Estimated by a model fitted to DFT

We ran ML-estimated r²SCAN+rVV10 on I$\bar{4}$2d CaGeN$_{2}$(110) on a R3m InSe(0001) substrate and found that its work of separation is 0.4 J/m². When P$\bar{6}$m2 ZrTe(10$\bar{1}$0) on a C2/m Hf$_{2}$Te(001) substrate is calculated with ML-estimated r²SCAN+rVV10, the work of separation is 0.8 J/m². We ran ML-estimated r²SCAN+rVV10 on P3$_{1}$21 IrGe$_{4}$(0001) on an Im$\bar{3}$m Ta(111) substrate and found that its work of separation is 4.3 J/m². When P6$_{3}$/mmc Co(0001) on a P6$_{3}$/m Nb$_{3}$S$_{4}$(11$\bar{2}$0) substrate is calculated with ML-estimated r²SCAN+rVV10, the work of separation is 1.9 J/m². We ran ML-estimated r²SCAN+rVV10 on P4$_{2}$/n Hf$_{3}$Ge(110) on a Pm$\bar{3}$m K$_{3}$AuO(110) substrate (remark: this method failed a lab check: work of separation) and found that its work of separation is 1.9 J/m². When Immm RbO(011) on a C2/c Ta$_{2}$O$_{5}$(100) substrate is calculated with ML-estimated r²SCAN+rVV10, the work of separation is 0.5 J/m². When Im-3m W(100) on I-42d CdSiAs2(110) is calculated with ML-estimated r²SCAN+rVV10 (remark: this method failed a lab check: work of separation), the work of separation is 3.4 J/m². When Pm$\bar{3}$m VTc(110) on a Fm$\bar{3}$m Au(111) substrate is calculated with ML-estimated r²SCAN+rVV10, the work of separation is 3.4 J/m². We ran ML-estimated r²SCAN+rVV10 on P6$_{3}$/mmc SrAgP(0001) on a Fm$\bar{3}$m SrSe(100) substrate and found that its work of separation is 0.5 J/m². When P6$_{4}$22 TaSi$_{2}$(10$\bar{1}$0) on a Cmcm CrB(021) substrate is calculated with ML-estimated r²SCAN+rVV10, the work of separation is 5 J/m². We ran ML-estimated r²SCAN+rVV10 on I4/mcm Nb5Ge3(110) on F-43m ZnTe(110) (remark: this method failed a lab check: work of separation) and found that its work of separation is 1.8 J/m². We ran ML-estimated r²SCAN+rVV10 on P6$_{3}$/mmc Tc(0001) on a P6$_{3}$/mmc NiSb(10$\bar{1}$1) substrate and found that its work of separation is 3.1 J/m². We ran ML-estimated r²SCAN+rVV10 on Pm-3m Sr3BiN(110) on Fm-3m Xe(110) and found that its work of separation is 0.2 J/m². When P63/mcm Ti5Si3(10-10) on P63/mmc PdTe(0001) is calculated with ML-estimated r²SCAN+rVV10, the work of separation is 4 J/m². When R-3m Sb(01-15) on P63/mmc GaS(0001) is calculated with ML-estimated r²SCAN+rVV10 (remark: this method failed a lab check: work of separation), the work of separation is 0.2 J/m². When P4/mmm MnGa(001) on a F$\bar{4}$3m GaN(100) substrate is calculated with ML-estimated r²SCAN+rVV10 (remark: this method failed a lab check: work of separation), the work of separation is 4.2 J/m².